The ML-estimated ΔH_f of BaWF6 is close to -3.29 eV per atom.
The ML-estimated ΔH_f of C1 In1 Li1 is close to 0.01 eV per atom.